Rough figures, taken from calculations and perturbed at random.

For the H–vacancy complex (H_{i}–V_{Zn}) in zinc monoselenide (ZnSe), the metastable (0/−1) level's depth below the conduction band minimum expected from approximate DFT-HSE06 is about 2.40 eV.
Question: For the vacancy–In complex (V_{Se}–In_{Zn}) in zinc monoselenide (ZnSe), what is the metastable (+3/+2) level's depth below the conduction band minimum in approximate DFT-HSE06? Answer: 1.8 eV.
In the case of the vacancy–Ca complex (V_{La}–Ca_{La}) in rhombohedral perovskite lanthanum aluminium oxide, the metastable (−1/−2) level's depth below the conduction band minimum from approximate DFT-HSE06 is about 4.45 eV.
According to approximate DFT-HSE06, the metastable (−1/−2) level's depth below the conduction band minimum for the N–N complex (N_{O}–N_{O}) in hexagonal lanthanum sesquioxide (P-3m1) (remark: a level of N_O–N_O may be missing) equals about 3.24 eV.
The approximate DFT-HSE06 value of the metastable (0/−1) level's depth below the conduction band minimum for the vacancy–F complex (V_{O}–F_{O}) in zircon-type hafnium(IV) silicate is about 1.8 eV.
The approximate DFT-HSE06 functional places the metastable (0/−1) level's depth below the conduction band minimum for Li on Zn's site next to a vacancy of O in InGaZnO4 (P2/m, an ordered alloy) at about 0.13 eV.
If you need the metastable (+2/+1) level's depth below the conduction band minimum for C on P's site next to Mg on In's site in zinc-blende InP (F-43m) (remark: the host may rearrange around C_P–Mg_In(+2)), approximate DFT-HSE06 gives about 0.5 eV.
Q: What is the approximate DFT-HSE06 metastable (0/−1) level's depth below the conduction band minimum for a H interstitial (H_{i}) in aluminium nitride (AlN)? A: about 2.9 eV.
Next is F on O's site next to a vacancy of Hf in HfO2 (Pca21) (remark: F_O–v_Hf(-5) may not be converged; F_O–v_Hf can rearrange into a lower defect), where approximate DFT-HSE06 puts the metastable (−4/−5) level's depth below the conduction band minimum at 0.85 eV.
